Surrogate-model predictions

I4/m Zr5Te4(100) on Pm-3m NdHg(110)
functional: ML-predicted r²SCAN+rVV10
work of separation: 1.29 J/m²

Pm-3m LaZn(100) on F-43m ZnS(100)
functional: ML-predicted r²SCAN+rVV10
remark: this method failed a lab check: work of separation
work of separation: 2.59 J/m²